These calculated values have been blurred a little, so none is exact

When a W$_{Hf}$-Zr$_{Hf}$ pair in monoclinic HfO$_2$ (#14) is calculated with approximate HSE06, the binding energy for neutral defects (energy cost of separating the pair) is 0.09 eV.
We ran approximate HSE06 on B on Ga's site next to interstitial F in wurtzite GaN (P63mc) (remark: B_Ga–F_i can rearrange into a lower defect; F_i can rearrange into a lower defect) and found that its binding energy for B$_{Ga}^{0}$ + F$_{i}^{-}$ -> (B$_{Ga}$–F$_{i}$)$^{-}$ (energy cost of separating the pair) is 0.3 eV.
When a Ga$_{As}$-Zn$_{Ga}$ pair in zinc-blende GaAs (#216) is calculated with approximate HSE06, the binding energy for Fermi level in the middle of the gap (energy cost of separating the pair) is 0.63 eV.
When a S$_{Ge}$-O$_{i}$ pair in diamond-cubic Ge (#227) is calculated with approximate HSE06, the binding energy for S$_{Ge}^{+}$ + O$_{i}^{0}$ -> (S$_{Ge}$–O$_{i}$)$^{+}$ (energy cost of separating the pair) is 0.43 eV.
When a vacancy of N next to interstitial H in BN (F-43m) is calculated with approximate HSE06 (remark: v_N–H_i can rearrange into a lower defect; v_N can rearrange into a lower defect), the binding energy for V$_{N}^{+}$ + H$_{i}^{-}$ -> (V$_{N}$–H$_{i}$)$^{0}$ (energy cost of separating the pair) is 4.6 eV.
When an O$_{N}$-O$_{N}$ pair in beta-Si$_3$N$_4$ is calculated with approximate HSE06 (remark: the host may rearrange around O_N(0)), the binding energy for neutral defects (energy cost of separating the pair) is 1.69 eV.
We ran approximate HSE06 on N on O's site next to S on O's site in β-Ga2O3 (C2/m) and found that its binding energy for Fermi level at the conduction band minimum (energy cost of separating the pair) is -0.57 eV.
When a Sn$_{Ga}$-Zn$_{Ga}$ pair in InGaZnO$_4$ (#10) (atomically ordered alloy) is calculated with approximate HSE06, the binding energy for Sn$_{Ga}^{+}$ + Zn$_{Ga}^{-}$ -> (Sn$_{Ga}$–Zn$_{Ga}$)$^{0}$ (energy cost of separating the pair) is 0.59 eV.
When a F$_{O}$-Zn$_{Al}$ pair in alpha-Al$_2$O$_3$ is calculated with approximate HSE06, the binding energy for F$_{O}^{+}$ + Zn$_{Al}^{-}$ -> (F$_{O}$–Zn$_{Al}$)$^{0}$ (energy cost of separating the pair) is 1.01 eV.
We ran approximate HSE06 on a B$_{Si}$-Mn$_{i}$ pair in c-Si and found that its binding energy for neutral defects (energy cost of separating the pair) is 1.31 eV.
We ran approximate HSE06 on an Al$_{Zr}$-Ga$_{Hf}$ pair in ordered Hf$_{0.5}$Zr$_{0.5}$O$_2$ (#7) (atomically ordered alloy) (remark: some electrons of Al_Zr–Ga_Hf(-4) may be the host's own; the host may rearrange around Al_Zr–Ga_Hf(-4); some electrons of Ga_Hf(-3) may be the host's own; the host may rearrange around Ga_Hf(-3)) and found that its binding energy for Al$_{Zr}^{-}$ + Ga$_{Hf}^{3-}$ -> (Al$_{Zr}$–Ga$_{Hf}$)$^{4-}$ (energy cost of separating the pair) is -0.06 eV.
When As on Si's site next to As on Si's site in 4H-SiC (P63mc) is calculated with approximate HSE06 (remark: a level of As_Si–As_Si(0) may be missing), the binding energy for As$_{Si}^{+}$ + As$_{Si}^{+}$ + 2 e⁻ -> (As$_{Si}$–As$_{Si}$)$^{0}$ (energy cost of separating the pair) is -0.41 eV.